Estimated by a model fitted to DFT

3C-SiC, Va<sub>Si</sub>-mediated Mg<sub>Si</sub> diffusion, charge state -3 / surrogate HSE / migration barrier 3.83 eV
InGaZnO<sub>4</sub> (space group P2/m), Sc–Li defect pair (Sc<sub>Ga</sub>–Li<sub>Zn</sub>), an ordered alloy / ML-predicted HSE (remark: shallow levels aren't counted) / transition level above valence band (+1/0) 0.24 eV